Surrogate-model predictions

{"compound": "o-HfO2", "space_group": "Pca2_1", "system": "pair made of the vanadium interstitial and a substitutional silicon impurity at the hafnium site", "method": "ML-estimated hybrid DFT (HSE06)", "binding energy (positive if they attract) (Si_Hf(0) + vanadium_i(0) → Si_Hf–vanadium_i(0)) [eV]": 1.26}
{"compound": "wurtzite GaN", "space_group": "P63mc", "system": "As on Ga's site next to C on Ga's site", "method": "surrogate hybrid DFT (HSE06)", "binding energy (positive if they attract) (Fermi level at mid-gap) [eV]": -0.12}